Surrogate-model predictions

tetragonal WSi2(110)/tetragonal NbRu(101) | ML-predicted r²SCAN+rVV10 | W_sep 4.79 J/m2
P63/mmc BaAgP(10-10) on Pnma BaH2(011) | ML-predicted r²SCAN+rVV10 | W_sep 0.67 J/m2
cubic Au(100)/cubic Al(111) | ML-predicted r²SCAN+rVV10 | W_sep 2.78 J/m2
Cmcm Pd3Te2(010) on P4/nmm LaOF(001) | ML-predicted r²SCAN+rVV10 (remark: this method failed a lab check: work of separation) | W_sep 0.6 J/m2
Fm-3m Ir2P(111) on P63/mcm Hf5Ge3(0001) | ML-predicted r²SCAN+rVV10 | W_sep 4.4 J/m2
cubic ZnSe(111)A/cubic GaP(111)A | ML-predicted r²SCAN+rVV10 | W_sep 1.03 J/m2
hexagonal V2AlC(0001)/hexagonal Pd2Ge(11-21) | ML-predicted r²SCAN+rVV10 | W_sep 4.3 J/m2
cubic Si(111)/rhombohedral Sr2NI(0001) | ML-predicted r²SCAN+rVV10 | W_sep 0.54 J/m2
Bi2O3(−101) with an Os(0001) overlayer | ML-predicted r²SCAN+rVV10 (remark: this method failed a lab check: a work of adhesion's change between two substrates) | W_sep 1.55 J/m2
Fm-3m ThSe(100) on Pmna PdP2O6(010) | ML-predicted r²SCAN+rVV10 (remark: this method failed a lab check: work of separation) | W_sep 1.56 J/m2
MoN(0001) with an Ir(111) overlayer | ML-predicted r²SCAN+rVV10 (remark: this method has passed no lab check, and failed one on pairs that react) | W_sep 3.25 J/m2
rhombohedral Sb2Te3(0001)/orthorhombic Si2N2O(100) | ML-predicted r²SCAN+rVV10 | W_sep 0.7 J/m2